chalcopyrite MgSb2Si, v_Mg center; ML-r²SCAN+rVV10 with HSE06 band edges (remark: further charges may be stable); transition level ε(0/−) measured from the VBM: 0.2 eV
monoclinic Al6Ni2Zn21Zr6 [C2/m]; ML-r2SCAN meta-GGA; formation energy per atom: -0.3 eV per atom
Sr3Ga2Al7 [R-3m]; ML-r2SCAN meta-GGA; shear modulus of elasticity: 39 GPa
tetragonal Ca10N13Re3Th4 [I4/m]; ML-r2SCAN meta-GGA; shear modulus of elasticity: 64 GPa
Zn6Se5S [C2/m], La on Zn's site; ML-r²SCAN with HSE06 band edges (remark: further charges may be stable); transition level ε(0/−) measured from the VBM: 1.8 eV
Sc2RuIrGa4 [Amm2]; ML-r2SCAN meta-GGA; plasma frequency: 4.2 eV
TcNi2InO6 [P212121]; ML-HSE06, on the structure from r²SCAN+U; high-frequency dielectric constant (HSE06): 6.4
orthorhombic FeHfSb3TcTi2 [Cmcm]; ML-r2SCAN meta-GGA; shear modulus of elasticity: 57 GPa
orthorhombic Fe2O5PbY [Cmmm]; ML-r²SCAN+U (remark: without LO-TO splitting); top zone-centre optical mode: 636 cm⁻¹
In0.6875Al0.125Ga0.1875As/MgSe heterostructure, coherently strained to (001)-oriented Al0.5625Ga0.4375As0.25Sb0.75; ML-HSE06 + spin-orbit coupling (remark: this method failed a lab check); VBO (In0.6875Al0.125Ga0.1875As relative to MgSe): 1.7 eV
orthorhombic ordered Sb2Te1.5S1.5 [Pmc2_1], (010) surface plane; ML-r2SCAN meta-GGA; E_surf: 0.2 J/m²
triclinic C17H13BrN4O2S [P-1]; ML-r2SCAN meta-GGA; ε∞: 3.2
tetragonal ordered Mg0.25Cd0.75Se [I-42m], v_Se^× center, selenium chemical potential at its upper limit; ML-r²SCAN+rVV10; formation energy E_f: 3.2 eV
1L SnSe contacted by Cu3Au(111); ML-r²SCAN+rVV10; unrelaxed W_sep: 1.0 J/m²
monoclinic CaGa2P4Sr2 [C2/c]; ML-r2SCAN meta-GGA; low-frequency dielectric constant: 18
glassy Ge8As21Sb25Te30S16 (at.%); an ML model of a learned potential; ρ_mass: 5.2 g/cm3
tetragonal Ge2LaPd5 [I4/mmm], (001) surface plane; ML-RPBE; RPBE ΔE_ads(*H): 0.0 eV
La5Si3/ZnO(10-10) stack; ML-r²SCAN with HSE06 band edges (remark: this method failed a lab check); n-type SBH: -0.3 eV
tetragonal Rb2CaH4(001) with a cubic ScSe(100) overlayer; ML-r²SCAN+rVV10 with HSE06 band edges (remark: this method failed a lab check); n-type SBH: 0.6 eV
Li(110) on ZrO2(101) (tetragonal zirconia structure); ML-r²SCAN+rVV10 with HSE06 band edges; n-type SBH: 0.7 eV
Pb(001) on KCl(110) (rock salt structure); ML-r²SCAN+rVV10 with HSE06 band edges; n-type SBH: 2.9 eV
monoclinic As5FTh6 [C2/m]; ML-DFT (PBEsol); formation energy per atom: -1.5 eV per atom
orthorhombic ScSi(010) on a hexagonal Ru(10-10) substrate, lattice match 3; ML-r²SCAN+rVV10 (remark: this method failed a lab check); ideal work of separation: 4.1 J/m²
PdZn/BeTe(001) stack; ML-r2SCAN meta-GGA; interfacial energy: 1.0 J/m²
GaSb/InAsSb (Sb content 25%) heterostructure, coherently strained to (001)-oriented InP; ML-HSE06 + spin-orbit coupling (remark: this method failed a lab check); VBO (GaSb relative to InAs0.75Sb0.25): 0.4 eV
glassy La2O3–SiO2–Y2O3–TiO2 (43.3 mol% La2O3, 40.3 mol% SiO2, 6 mol% Y2O3, 10.4 mol% TiO2); ML-r2SCAN meta-GGA (remark: a learned potential made the glass); predicted band gap including tail states: 3.9 eV
tetragonal In7Ir2La [I-42m]; ML-r2SCAN meta-GGA; K0: 87 GPa
amorphous P0.8Ti0.2O2.4 on Ge; ML-r²SCAN with hybrid band edges (remark: a learned potential made the glass; this method failed a lab check); electron injection barrier: 2.6 eV
cubic Ac2CaH8 [Pm-3m]; ML-r2SCAN meta-GGA; low-frequency dielectric constant: 16
LiSrCa2 [P4mm]; ML-r2SCAN meta-GGA; plasma frequency: 3.6 eV
L12 In3Tm, v_In^× center, indium chemical potential at its upper limit; ML-r2SCAN meta-GGA; formation energy E_f: 0.7 eV
monoclinic Ag3Br2F6Ru [C2/m]; ML-r2SCAN meta-GGA; electron band mass: 13 m_e